Estimated by a model fitted to DFT

Compound & Symmetry & Case & Method & Result \\
\hline
4H-SiC & P63mc & substitutional Ge on the Si sublattice paired with substitutional Sn on the C sublattice & estimated HSE06 & reaction energy gain for Ge_Si(0) + Sn_C(+1) → Ge_Si–Sn_C(+1) -0.07 eV \\
ferroelectric orthorhombic HfO2 & - & single N interstitial immediately neighbouring a single Ba atom replacing Hf & ML-HSE06 & energy released by the reaction Ba_Hf(-2) + N_i(+1) → Ba_Hf–N_i(-1) 1.02 eV \\